Machine-learning estimates, not calculations

Formula	Space group	System	Method	Result
wurtzite GaN	P63mc	interstitial H next to interstitial Li	ML-estimated HSE06	complex binding energy (neutral pair from neutral constituents, energy released on pairing) 1.75 eV
o-HfO₂	Pca2₁, no. 29	molybdenum–magnesium complex (Mo_Hf–Mg_Hf)	estimated HSE06	complex binding energy (neutral pair from neutral constituents, energy released on pairing) 4.59 eV
α-Al₂O₃	R3̄c, no. 167	lanthanum–beryllium complex (La_Al–Be_Al)	estimated HSE06	complex binding energy ((Be_Al–La_Al)⁰ from Be_Al⁰ + La_Al⁰, energy released on pairing) 0.95 eV